Machine-learning estimates

We ran ML-r2SCAN+rVV10 on amorphous Al83Fe17 oxynitride with 42% N (remark: a learned potential made the glass) and found that its elastic modulus is 180 GPa.
When amorphous Ge33In16Hf51 is calculated with ML-r2SCAN+rVV10 (remark: a learned potential made the glass), the elastic modulus is 103 GPa.
We ran ML-DFT (r2SCAN) on amorphous Zr49Mg36Ta15 alloy (remark: a learned potential made the glass; the modulus is about 15% above a fully relaxed glass's) and found that its elastic modulus is 66 GPa.
We ran ML-r2SCAN+rVV10 on amorphous Sb43Te48S9 (remark: a learned potential made the glass) and found that its elastic modulus is 20.5 GPa.
When amorphous Al30Si29Fe24P17 oxide is calculated with ML-r2SCAN+rVV10 (remark: a learned potential made the glass), the elastic modulus is 74 GPa.
When amorphous Ge15Se57Te28 is calculated with ML-r2SCAN+rVV10 (remark: a learned potential made the glass), the elastic modulus is 15.4 GPa.
We ran ML-r2SCAN+rVV10 on a-Se51Ge24Sb19Te6 (remark: a learned potential made the glass) and found that its elastic modulus is 21.0 GPa.
We ran ML-r2SCAN+rVV10 on a-Ge40Se35Sb13As12 (remark: a learned potential made the glass) and found that its elastic modulus is 34.1 GPa.
When a-Si64F22W14 (density 2.243 g/cm³) is calculated with ML-r2SCAN+rVV10 (remark: a learned potential made the glass), the elastic modulus is 106 GPa.
We ran ML-r2SCAN+rVV10 on a-Ga2O3-BaO (molar ratio 86.9:13.1) (remark: a learned potential made the glass) and found that its elastic modulus is 104 GPa.
We ran ML-r2SCAN+rVV10 on a-Si0.41Hf0.3Al0.29O1.35N0.34 (remark: a learned potential made the glass) and found that its elastic modulus is 131 GPa.
When a-Al2O3-ZnO (molar ratio 63.9:36.1) is calculated with ML-r2SCAN+rVV10 (remark: a learned potential made the glass), the elastic modulus is 140 GPa.
We ran ML-r2SCAN+rVV10 on a-SiO2-B2O3-Na2O (molar ratio 56.1:25.2:18.7) (remark: a learned potential made the glass) and found that its elastic modulus is 41.6 GPa.
When amorphous Co71P29 alloy is calculated with ML-DFT (r2SCAN) (remark: a learned potential made the glass; the modulus is about 15% above a fully relaxed glass's), the elastic modulus is 176 GPa.
We ran ML-r2SCAN+rVV10 on a-SiO2-WO3-Al2O3-B2O3 (molar ratio 46.9:29.6:13.6:9.9) (remark: a learned potential made the glass) and found that its elastic modulus is 48.0 GPa.
When amorphous Ag79Ca11Pb10 oxynitride with 47% N is calculated with ML-r2SCAN+rVV10 (remark: a learned potential made the glass), the elastic modulus is 51.2 GPa.
When amorphous Fe68B24Si8 alloy is calculated with ML-DFT (r2SCAN) (remark: a learned potential made the glass; the modulus is about 15% above a fully relaxed glass's), the elastic modulus is 191 GPa.
When amorphous Ta62Co22Nb16 oxide is calculated with ML-r2SCAN+rVV10 (remark: a learned potential made the glass), the elastic modulus is 88 GPa.
When amorphous Al53Hf22La16Nb9 oxide is calculated with ML-r2SCAN+rVV10 (remark: a learned potential made the glass), the elastic modulus is 124 GPa.
We ran ML-r2SCAN+rVV10 on a-Sb45Te44As11 (remark: a learned potential made the glass) and found that its elastic modulus is 22.9 GPa.
We ran ML-DFT (r2SCAN) on amorphous Ti74Zr18Mg8 alloy (remark: a learned potential made the glass; the modulus is about 15% above a fully relaxed glass's) and found that its elastic modulus is 77 GPa.
When amorphous Zr52Ni30P18 alloy is calculated with ML-DFT (r2SCAN) (remark: a learned potential made the glass; the modulus is about 15% above a fully relaxed glass's), the elastic modulus is 114 GPa.
We ran ML-r2SCAN+rVV10 on a-ZnO-GeO2 (molar ratio 57:43) (remark: a learned potential made the glass) and found that its elastic modulus is 79 GPa.
We ran ML-r2SCAN+rVV10 on a-SiO2-SrO-ZrO2-Al2O3 (molar ratio 44.8:28.1:22.9:4.2) (remark: a learned potential made the glass) and found that its elastic modulus is 75 GPa.
We ran ML-DFT (r2SCAN) on amorphous Fe86B9Ni5 alloy (remark: a learned potential made the glass; the modulus is about 15% above a fully relaxed glass's) and found that its elastic modulus is 152 GPa.
We ran ML-r2SCAN+rVV10 on amorphous Si54P46 oxide (remark: a learned potential made the glass) and found that its elastic modulus is 58 GPa.
We ran ML-r2SCAN+rVV10 on a-Al0.55Hf0.45O0.62N0.73 (remark: a learned potential made the glass) and found that its elastic modulus is 174 GPa.
When a-Ta2O5-SiO2-Bi2O3 (molar ratio 32.6:48.5:18.9) is calculated with ML-r2SCAN+rVV10 (remark: a learned potential made the glass), the elastic modulus is 69 GPa.
When a-SiO2-Ga2O3-Al2O3 (molar ratio 87.6:10.1:2.2) is calculated with ML-r2SCAN+rVV10 (remark: a learned potential made the glass), the elastic modulus is 65 GPa.
When amorphous Co78Si16B6 alloy is calculated with ML-DFT (r2SCAN) (remark: a learned potential made the glass; the modulus is about 15% above a fully relaxed glass's), the elastic modulus is 168 GPa.
When a-As62N28Mo10 (density 2.877 g/cm³) is calculated with ML-r2SCAN+rVV10 (remark: a learned potential made the glass), the elastic modulus is 117 GPa.
We ran ML-r2SCAN+rVV10 on a-Nb2O5-TiO2-ZrO2 (molar ratio 28.2:44.9:26.9) (remark: a learned potential made the glass) and found that its elastic modulus is 100 GPa.